# Properties predicted by machine learning for real and hypothetical materials

ML-r2SCAN with HSE06 band edges run on LiSi₂N₃ (Cmc2₁, orthorhombic), Al_Si, in the growth limit that most favours this defect (remark: further charges may be stable) finished: formation energy (EF = Eg/2) = -0.2 eV